Output of a DFT surrogate (not first-principles results):

[ML-r2SCAN] orthorhombic Y3GeO6(110) surface (space group Cmc21): E_vac − E_VBM = 3.66 eV